Estimates, from a fitted model

For each compound: ML-estimated elastic stiffness c_11 [GPa]; ML-estimated thermal conductivity k [W/(m K)]; ML-estimated bulk modulus [gigapascals]
intermetallic MgNb 150 33.1 83
zinc cadmium antimonide Zn0.75Cd0.25Sb 90 2.19 52
HoSiB2Fe2 310 10.1 169
PO (phosphorus monoxide) 29 7.7 12.5
intermetallic ScTaCo4 280 14.9 195
Lu2Hf2O7 (lutetium hafnate) 330 1.78 175
LuNi2B2Rh 350 21.9 207
intermetallic YbAlCu2 130 32.5 87
Ga0.77Ni0.23 170 26.1 98
Sr3ZnTa2O9 (strontium zinc tantalate) 250 2.32 150
K2PdBr6 (potassium hexabromopalladate(IV)) (Fm-3m) 22 0.77 16.1
holmium platinum oxide Ho2Pt2O7 360 5.8 218
Si0.04Pd0.96 240 52 194
intermetallic CeNi4.73W0.27 220 21.7 164
sodium lithium chromium oxide NaLi3Cr2O8 79 2.71 44.8
zirconium vanadium silicide Zr0.3V2.7Si 280 14.7 176
Tm2Zr2S7 130 1.08 78
scandium nitride ScN12 22 3.06 11.9
manganese cobalt oxide Mn2CoO8 80 3.52 31.8
H2PbO2 41 2.25 21.1
potassium indium selenide K3InSe3 31 0.93 18.3
NbIn2Se2Br7 24 0.57 14.3
Ca0.12Mn2.43Al1.9602Si3Ga0.0198Fe0.47O12 310 4.23 178
F (fluorine) (Im-3m) 6.1 2.80 3.93